Estimates from a network trained on simulations for possibly hypothetical materials (not first-principles results):

cubic SrF₂(111) grown on cubic LaN(100) by ML-r²SCAN+rVV10 → interfacial dipole shift -0.17 eV
Si₈H₈Ag₂N₆O₁₁Zn (space group No. 2) by ML-r²SCAN with spin–orbit coupling → valence-band spin-splitting coefficient α 0.0000 eV Å
Ti2VNi (space group P4/mmm) by ML-r2SCAN → lowest plasmon energy 14.0 eV
BaSr7V6PO17 (space group P1), at 300 K by ML-r²SCAN+rVV10 → lattice thermal conductivity along [001] 3.00 W/mK
Mg8Cd3NiTe12 (space group P1) by ML-r²SCAN+rVV10 → min(E_non-FM) − E_FM -5 meV per magnetic atom
PtNi₅Ga₆ (space group No. 10) by ML-r2SCAN → smallest intraband plasma frequency 5.93 eV
AlMg₂Si₂ (space group No. 2) by ML-r2SCAN → resistivity–mean free path product (ρλ) 18.3 ×10⁻¹⁶ Ω m²
yttrium fluoride (YF₃) (space group No. 185), at 300 K by ML-r2SCAN → median relaxation time of heat-carrying phonons 3.82 ps
CoBe5 (space group F-43m) by ML-OFR2 → net spin moment 0.000 Bohr magnetons per atom
TaZn2KO6 (space group R3) by ML-r2SCAN → vibrational Helmholtz free energy at 1000 K -266 meV/atom
IrPtCaO₆ (space group No. 149) by ML-r2SCAN → vibrational Helmholtz free energy at 100 K 68.0 meV/atom
MgV₂Ti (space group No. 131) by ML-r2SCAN → localised surface plasmon Q factor (−ε_1/ε_2) for 633 nm light 0.08